compound  symmetry  theory  lowest principal unscreened plasma frequency [eV]
tetragonal VRhAl2  I4/mmm, #139  ML-r2SCAN meta-GGA  3.34
Ti3Cu2Ga  P4/mmm  ML-r2SCAN meta-GGA  3.00